Machine-learning estimates, not calculations

| Crystal | Space group | Case | Functional | Binding energy for E_F pinned at mid-gap [eV] |
|---|---|---|---|---|
| diamond cubic Si | Fd-3m | single Pd atom replacing Si in the first coordination shell of Li at an interstitial site | ML-predicted HSE06 | 0.4 |